Estimated by a model fitted to DFT

Task: estimate the ML-estimated HSE06 result for a complex of one Si atom in place of a host As atom and the Re_Ga substitutional defect at nearest-neighbour separation in zinc-blende GaAs (remark: shallow levels aren't counted).
Answer: ε(+1/0) above the valence band maximum 0.63 eV

Q: What does surrogate HSE06 give for a nearest-neighbor pair of a F interstitial and Re replacing a Ce atom in fluorite CeO2 (remark: shallow levels aren't counted)?
A: The transition level for +2/+1 relative to the VBM is 2.51 eV.

Task: estimate the surrogate HSE06 result for the nearest-neighbour pair of S substituting for O and the Nb_Zr substitutional defect in monoclinic ZrO2 (remark: shallow levels aren't counted).
Answer: -1/-2 level, VBM-referenced 5.17 eV

Q: What does ML-predicted HSE06 give for the nearest-neighbour configuration of Li substituting for Al and the Sn-on-Al substitution in wurtzite AlN (remark: shallow levels aren't counted)?
A: The 0/-1 level, VBM-referenced is 1.34 eV.

Task: estimate the estimated HSE06 result for W occupying one Al site paired with one Na atom in an interstitial position at nearest-neighbour distance in α-Al2O3 (remark: shallow levels aren't counted).
Answer: -1/-2 level, VBM-referenced 7.23 eV

Task: estimate the surrogate HSE06 result for the first-neighbour pair formed by substitutional Se on the O site and one Zr atom in place of a host Hf atom in Hf0.5Zr0.5O2 in hafnia's polar orthorhombic form, with Hf and Zr in alternate (001) planes (remark: shallow levels aren't counted).
Answer: ε(0/-1) referenced to the valence band edge 5.12 eV

Q: What does estimated HSE06 give for the 1NN complex of one O atom in an interstitial position with an extra Na atom between lattice sites in low quartz (SiO2) (remark: shallow levels aren't counted)?
A: The 0/-1 charge-state transition energy above the VBM is 3.26 eV.

Task: estimate the ML-estimated HSE06 result for the F_O-Ta_Y complex in bixbyite Y2O3 (remark: shallow levels aren't counted).
Answer: transition level above valence band (-1/-2) 5.53 eV